Predictions of a model fitted to DFT for possibly hypothetical materials (not simulated directly)

1. amorphous Zr–Ba–Ti–O (22.5 at.% Zr, 12.4 at.% Ba, 2.6 at.% Ti and 62.5 at.% O): ML-r2SCAN+rVV10 (remark: a learned potential made the glass) formation energy E$_f$ -3.5 eV/atom
2. Pd$_2$CrO$_3$(TeO$_3$) (R3, #146): ML-HSE06 predicted band gap 1.0 eV
3. C$_2$H$_4$Ni$_5$RbO$_6$ (C2/c, #15): ML-r2SCAN+rVV10 formation energy -0.9 eV/atom
4. TaNb$_6$W$_3$ (P2$_1$/m, #11): ML-r2SCAN ħω_p 5.8 eV